Surrogate-model predictions (not simulated directly):

We ran ML-DFT (r2SCAN) on SrAg2InS4 (strontium silver indium sulfide) (space group I-42m, No. 121) and found that its energy of the lowest plasmon mode is 2 eV. When La2SiTe (space group Cmcm, No. 63) is calculated with ML-r2SCAN+rVV10, the energy of the lowest plasmon mode is 12 eV. We ran ML-DFT (r2SCAN) on the Y-Ca-Ba-Cu compound YCa2BaCu (space group P4/mmm, No. 123) and found that its energy of the lowest plasmon mode is 8 eV. When CaPd2PtAs2 (calcium palladium platinum arsenide) (space group I4/mmm, No. 139) is calculated with ML-DFT (r2SCAN), the energy of the lowest plasmon mode is 14 eV.